Task: estimate the ML-r²SCAN+rVV10 result for melt-quenched amorphous La0.04Si0.18Te0.64S0.14 (remark: a learned potential made the glass).
Answer: ΔE_form -0.18 eV/atom

Task: estimate the ML-r²SCAN+rVV10 result for melt-quenched amorphous In0.58Al0.29Ge0.13O1.57 (remark: a learned potential made the glass).
Answer: ΔE_form -2.17 eV/atom

Task: estimate the ML-r²SCAN+rVV10 result for melt-quenched amorphous Sn0.75Zr0.25O2 (remark: a learned potential made the glass).
Answer: ΔE_form -2.21 eV/atom

Q: What does ML-r2SCAN meta-GGA give for a-Zr0.62Co0.19Ag0.19 (remark: a learned potential made the glass)?
A: The ΔE_form is 0.02 eV/atom.

Q: What does ML-r²SCAN+rVV10 give for melt-quenched amorphous Ge0.09Sb0.72Se0.19 (remark: a learned potential made the glass)?
A: The ΔE_form is 0.05 eV/atom.

Q: What does ML-r²SCAN+rVV10 give for melt-quenched amorphous Si0.7Ge0.28Pb0.02O1.98 (remark: a learned potential made the glass)?
A: The ΔE_form is -2.60 eV/atom.

Q: What does ML-r2SCAN meta-GGA give for a-Na0.6Ta0.27B0.13 (remark: a learned potential made the glass)?
A: The ΔE_form is 0.09 eV/atom.

Q: What does ML-r²SCAN+rVV10 give for melt-quenched amorphous Si0.6Mg0.23Y0.17O1.69 (remark: a learned potential made the glass)?
A: The ΔE_form is -3.14 eV/atom.

Q: What does ML-r²SCAN+rVV10 give for melt-quenched amorphous Sn0.8Ca0.2O1.8 (remark: a learned potential made the glass)?
A: The ΔE_form is -1.98 eV/atom.

Task: estimate the ML-r²SCAN+rVV10 result for amorphous Ge61Sb18Se11Te10 (remark: a learned potential made the glass).
Answer: ΔE_form 0.10 eV/atom

Q: What does ML-r²SCAN+rVV10 give for melt-quenched amorphous silicon niobium oxynitride (Nb/(Si+Nb) = 0.11, N/(N+O) = 0.17) (remark: a learned potential made the glass)?
A: The ΔE_form is -2.55 eV/atom.

Q: What does ML-r2SCAN meta-GGA give for a-Ta0.62Al0.27Zr0.11 (remark: a learned potential made the glass)?
A: The ΔE_form is -0.03 eV/atom.

Task: estimate the ML-r²SCAN+rVV10 result for melt-quenched amorphous aluminum magnesium oxynitride (Mg/(Al+Mg) = 0.29, N/(N+O) = 0.22) (remark: a learned potential made the glass).
Answer: ΔE_form -2.70 eV/atom

Q: What does ML-r²SCAN+rVV10 give for amorphous Si60Cu37Al3 oxide (remark: a learned potential made the glass)?
A: The ΔE_form is -2.51 eV/atom.

Q: What does ML-r²SCAN+rVV10 give for amorphous Al34Sr25Nb24Hf17 oxide (remark: a learned potential made the glass)?
A: The ΔE_form is -3.28 eV/atom.

Task: estimate the ML-r²SCAN+rVV10 result for amorphous Sb23Ge77 (remark: a learned potential made the glass).
Answer: ΔE_form 0.20 eV/atom

Q: What does ML-r²SCAN+rVV10 give for melt-quenched amorphous silicon boron magnesium oxynitride (B/(Si+B+Mg) = 0.22, Mg/(Si+B+Mg) = 0.19, N/(N+O) = 0.58) (remark: a learned potential made the glass)?
A: The ΔE_form is -1.76 eV/atom.

Task: estimate the ML-r²SCAN+rVV10 result for amorphous As44Ga36Si20 oxide (remark: a learned potential made the glass).
Answer: ΔE_form -2.01 eV/atom

Task: estimate the ML-r2SCAN meta-GGA result for amorphous Fe80Cu16Si4 (remark: a learned potential made the glass).
Answer: ΔE_form 0.12 eV/atom

Q: What does ML-r2SCAN meta-GGA give for amorphous Ni75La19P6 (remark: a learned potential made the glass)?
A: The ΔE_form is -0.26 eV/atom.

Task: estimate the ML-r²SCAN+rVV10 result for melt-quenched amorphous Ta0.54Lu0.24Ti0.22O2.15 (remark: a learned potential made the glass).
Answer: ΔE_form -3.27 eV/atom

Task: estimate the ML-r²SCAN+rVV10 result for melt-quenched amorphous Bi0.52Te0.24La0.14Zn0.1O1.57 (remark: a learned potential made the glass).
Answer: ΔE_form -1.62 eV/atom

Task: estimate the ML-r²SCAN+rVV10 result for amorphous Sn88La12 oxynitride with 9% N (remark: a learned potential made the glass).
Answer: ΔE_form -1.85 eV/atom

Q: What does ML-r²SCAN+rVV10 give for melt-quenched amorphous In0.26Zn0.13Te0.61 (remark: a learned potential made the glass)?
A: The ΔE_form is -0.30 eV/atom.